Machine-learning estimates (not calculations):

Fm-3m RbBr(100) on Pnma SrSnO3(010)
functional: ML-r²SCAN+rVV10
dipole-induced potential shift at the interface: -0.79 eV

InP(110) with a cubic C(111) overlayer
functional: ML-r²SCAN+rVV10
dipole-induced potential shift at the interface: 1.48 eV

HfO₂(010) [Pbca] with a Na₂Te(110) overlayer
functional: ML-r²SCAN+rVV10
dipole-induced potential shift at the interface: -1.24 eV

Ar(111) with a Co₂Si(001) overlayer
functional: ML-r²SCAN+rVV10
dipole-induced potential shift at the interface: 0.40 eV

ZnO(0001)B with a Rb₂O(100) overlayer, coincidence cell 3
functional: ML-r²SCAN+rVV10
dipole-induced potential shift at the interface: -2.88 eV

trigonal La₂O₃(01-11) with a Ta(111) overlayer
functional: ML-r²SCAN+rVV10
dipole-induced potential shift at the interface: 2.11 eV

BP(110) with a RbLuS₂(10-14) overlayer
functional: ML-r²SCAN+rVV10
dipole-induced potential shift at the interface: -1.66 eV

Cu₂CdSiSe₄(010) with a FeSe₂(010) overlayer
functional: ML-r²SCAN+rVV10
dipole-induced potential shift at the interface: 0.26 eV